Estimates for ideal, clean interfaces

According to ML-r2SCAN+rVV10, rock-salt protactinium nitride (100)/tetragonal Ir3Si(001) has a work of separation per unit area of 4.47 J m⁻².